Estimates, from a fitted model

Right, the ML-estimated Young's modulus of Zr0.86Y0.14O1.926 (Fm-3m) is 217 GPa.